Learned estimates of DFT results for materials that may not exist (not calculations):

ML-r2SCAN+rVV10 run on RbBa4Ca15HgBiAs12 in P2, temperature: 300 finished: average lattice thermal conductivity κ_L at 300 K without isotope scattering (Boltzmann transport equation, r2SCAN) = 1.05 W/(m·K)